These calculated values have been blurred a little, so none is exact

Calculations on F on O's site next to interstitial F in InGaZnO4 [P2/m] (an ordered alloy) with approximate HSE06 hybrid DFT yield a double donor level (2+/+) above E$_v$ of 0.32 eV. Calculations on a strontium–fluorine defect pair (SrHf–FO) in monoclinic HZO [No. 7] (an ordered alloy) with approximate HSE06 hybrid DFT yield an E$_b$ for neutral defects (positive if bound) of 4.42 eV. Calculations on a vacancy of Ga next to interstitial H in zinc-blende GaAs [F-43m] with approximate HSE06 hybrid DFT (remark: v_Ga–H_i can rearrange into a lower defect; v_Ga can rearrange into a lower defect) yield an E$_b$ for Fermi energy at the conduction band edge (positive if bound) of 1.52 eV. With approximate HSE06 hybrid DFT, we obtain for a silicon–silicon defect pair (SiHf–SiHf) in zircon-type hafnium silicate an E$_b$ for (Si$_{Hf}$-Si$_{Hf}$) (q = +1) formed from Si$_{Hf}$ (q = 0) + Si$_{Hf}$ (q = +1) (positive if bound) of 1.13 eV. With approximate HSE06 hybrid DFT, we obtain for a silicon–lanthanum defect pair (SiHf–LaHf) in ferroelectric orthorhombic hafnium oxide (remark: some electrons of La_Hf–Si_Hf(-3) may be the host's own) an E$_b$ for (La$_{Hf}$-Si$_{Hf}$) (q = -3) formed from La$_{Hf}$ (q = -1) + Si$_{Hf}$ (q = -2) (positive if bound) of 0.46 eV. Calculations on a fluorine–selenium defect pair (F$_{i}$–Se$_{Si}$) in diamond cubic silicon [No. 227] with approximate HSE06 hybrid DFT yield an E$_b$ for (Se$_{Si}$-F$_{i}$) (q = +1) formed from Se$_{Si}$ (q = 0) + F$_{i}$ (q = +1) (positive if bound) of 1.52 eV. Calculations on As$_{i}$ diffusion in hexagonal lanthanum oxide (-1 charge state) with approximate r2SCAN meta-GGA (remark: The lowest form's or the saddle's largest moves, in the smaller cell and then in HSE06, add up to over 0.8 Å, so HSE06's value is less sure) yield a migration barrier within the (0 0 1) plane of 0.44 eV. With approximate HSE06 hybrid DFT, we obtain for N on O's site next to a vacancy of O in beta-Ga2O3 [C2/m] a double donor level (2+/+) above E$_v$ of 1.63 eV. With approximate HSE06 hybrid DFT, we obtain for a vacancy–calcium defect pair (VAl–CaAl) in wurtzite aluminum nitride [No. 186] (remark: the host may rearrange around Ca_Al–v_Al(-1); Ca_Al–v_Al can rearrange into a lower defect; v_Al can rearrange into a lower defect) an E$_b$ for (Ca$_{Al}$-Vac$_{Al}$) (q = -1) formed from Ca$_{Al}$ (q = -1) + Vac$_{Al}$ (q = 0) (positive if bound) of 0.44 eV. With approximate r2SCAN meta-GGA, we obtain for N$_{i}$ diffusion in cuprite cuprous oxide (+1 charge state, unpaired electrons: 2) a 3D migration barrier of 1.1 eV. With approximate HSE06 hybrid DFT, we obtain for Al on Zr's site next to Ca on Zr's site in monoclinic ZrO2 [P21/c] an E$_b$ for (Al$_{Zr}$-Ca$_{Zr}$) (q = -3) formed from Al$_{Zr}$ (q = -1) + Ca$_{Zr}$ (q = -2) (positive if bound) of 0.27 eV. Calculations on an iron–calcium defect pair (FeGa–CaGa) in wurtzite gallium nitride [No. 186] with approximate HSE06 hybrid DFT yield an E$_b$ for neutral defects (positive if bound) of 0.64 eV. Calculations on a magnesium–fluorine defect pair (MgSi–FO) in low quartz (silica) with approximate HSE06 hybrid DFT (remark: the host may rearrange around F_O–Mg_Si(+1)) yield a donor level (+/0) above E$_v$ of 0.69 eV. Calculations on O migration by the vacancy mechanism in Ge [Fd-3m] (diamond-cubic, on Ge's site, paired with a vacancy of Ge, charge 0) with approximate r2SCAN meta-GGA (remark: At the lowest form or the saddle a carrier is only weakly bound, and spreads over much of the supercell) yield a 3D migration barrier of 0.51 eV. Calculations on F$_{i}$ diffusion in orthorhombic nickel monosilicide with approximate r2SCAN meta-GGA yield a migration energy (E$_m$) parallel to [0 1 0] of 1.07 eV. With approximate HSE06 hybrid DFT, we obtain for a nitrogen–fluorine defect pair (NO–FO) in rhombohedral perovskite lanthanum aluminate an E$_b$ for (F$_{O}$-N$_{O}$) (q = 0) formed from F$_{O}$ (q = +1) + N$_{O}$ (q = -1) (positive if bound) of 0.29 eV. With approximate HSE06 hybrid DFT, we obtain for Si on In's site next to Si on In's site in bixbyite In2O3 [Ia-3] an E$_b$ for (Si$_{In}$-Si$_{In}$) (q = +2) formed from Si$_{In}$ (q = +1) + Si$_{In}$ (q = +1) (positive if bound) of 0.64 eV. With approximate HSE06 hybrid DFT, we obtain for F on O's site next to Zr on Y's site in cubic Y2O3 [Ia-3] an E$_b$ for (F$_{O}$-Zr$_{Y}$) (q = +2) formed from F$_{O}$ (q = +1) + Zr$_{Y}$ (q = +1) (positive if bound) of -0.35 eV. With approximate HSE06 hybrid DFT, we obtain for vacancy-mediated tellurium diffusion on the silicon sublattice in 3C-silicon carbide (+1 charge state, unpaired electrons: 1) a 3D migration barrier of 6.43 eV. With approximate HSE06 hybrid DFT, we obtain for Be on Al's site in alpha-Al2O3 [R-3c] an acceptor level (0/-) above E$_v$ of 0.86 eV. With approximate HSE06 hybrid DFT, we obtain for a magnesium–beryllium defect pair (MgC–BeC) in cubic diamond (carbon) an E$_b$ for neutral defects (positive if bound) of 6.73 eV. With approximate HSE06 hybrid DFT, we obtain for a vacancy–aluminum defect pair (VN–AlSi) in β-silicon nitride an acceptor level (0/-) above E$_v$ of 3.86 eV. Calculations on Li$_{i}$ diffusion in ordered zincblende InGaAs$_2$ (+1 charge state) with approximate r2SCAN meta-GGA yield a migration barrier within the (0 0 1) plane of 0.48 eV. Calculations on vacancy-mediated molybdenum diffusion on the platinum sublattice in fcc platinum with approximate r2SCAN meta-GGA yield a 3D migration barrier of 2.5 eV.